Output of a DFT surrogate.

ML-r2SCAN with HSE06 band edges gives a Sc antisite on the Ca site (ScCa) in rhombohedral CaAgScSe3 (R3) (remark: further charges may be stable) a donor level (1+/0) above Ev of 1.60 eV. ML-DD-r2SCANH with spin-orbit coupling predicts that monoclinic YGeS3 (P2_1/c) has an estimated electronic band gap of 3.12 eV. ML-r2SCAN meta-GGA gives orthorhombic Ag2ZnGa (Imm2) an ωp of 7.75 eV. ML-r2SCAN, averaged at 300 K, over all directions gives tetragonal NiCdZn2O4 (I-42m) an avg. mh* of 2.03 mₑ. an ML model of the study of adsorption in HSE06 (starting from r2SCAN's structures) predicts that the (10-11) facet of hexagonal Zr3Mo2Ge3 (P6_3/mcm) has a HSE06-calculated nitrogen adsorption energy ΔE_N of -2.07 eV. ML-r2SCAN with HSE06 band edges predicts that Sb incorporated on the Te sublattice (SbTe) in rhombohedral Sc6TeO12 (R-3) (in the growth that favours it most) (remark: further charges may be stable) has a formation energy ΔEf with the Fermi level at the center of the bandgap of -0.33 eV. ML-r2SCAN meta-GGA predicts that tetragonal Cr4VIr3 (I4/mmm) has a ΔHf of -0.23 eV/atom. ML-HSE06 hybrid DFT predicts that monoclinic Sn6TaOF15 (Cc) has an estimated electronic band gap of 4.58 eV. ML-r2SCAN+rVV10 gives cubic Fr12Li6Mg3Br8Cl16 (Fm-3m) a ΔHf of -2.14 eV/atom. ML-r2SCAN+U+rVV10 gives monoclinic Mn5PbCl12 (C2/m) an electron band mass of 2.9 mₑ. ML-r2SCAN+rVV10 predicts that orthorhombic LuPt (Cmcm) has a bulk modulus B of 131 GPa. ML-r2SCAN+rVV10 gives P42/mnm MgF2(101) on P63/m Si3N4(0001) (remark: this method failed a lab check) a work of separation per unit area of 2.27 J/m^2. ML-r2SCAN+rVV10 predicts that amorphous Te64Zr18Ni18 oxide (remark: a learned potential made the glass) has a Young's modulus of 55 GPa. ML-r2SCAN meta-GGA gives the (10-1) facet of monoclinic Nb2Se3 (P2_1/m) an electron work function of 4.78 eV. ML-r2SCAN+rVV10 with HSE06 band edges gives a tetragonal V5Si3 (101)/rhombohedral MgTiO3 (0001) Schottky contact (remark: this method failed a lab check) a Schottky barrier Φn of 0.66 eV. ML-r2SCAN with hybrid band edges gives the amorphous NbGa0.65O1.52/single-layer WS2 interface (remark: a learned potential made the glass; this method failed a lab check) a conduction band offset (CBO, barrier for electrons) of 0.55 eV. ML-r2SCAN+D4 gives triclinic Y9NiSe10 (P-1) a modulus of rigidity of 39.0 GPa. ML-r2SCAN meta-GGA predicts that the (21-31) facet of trigonal CaSnIrO6 (P-31c) has an E_vac − E_VBM of 6.10 eV. ML-DFT (PBEsol) gives orthorhombic YAgAu (Cmcm) a room-temperature resistivity of 14.5 μΩ cm. ML-r2SCAN+rVV10 with HSE06 band edges predicts that single-layer SnS on a TaSe2 electrode (remark: this method failed a lab check) has a Schottky barrier Φn of 1.90 eV. ML-r2SCAN+rVV10 with HSE06 band edges gives a cubic CoAl (110)/hexagonal AlN (10-10) Schottky contact (remark: this method failed a lab check) a Schottky barrier Φn of 2.94 eV. ML-r2SCAN+rVV10 predicts that amorphous Ge0.52Se0.42Sn0.06 (remark: a learned potential made the glass) has a Young's modulus of 38.8 GPa. ML-r2SCAN+rVV10 predicts that amorphous Si0.81Zn0.19O1.81 (remark: a learned potential made the glass) has a Young's modulus of 61 GPa. ML-r2SCAN meta-GGA predicts that monoclinic Sr5CdO6 (C2/m) has an ε_elec from r2SCAN of 3.79.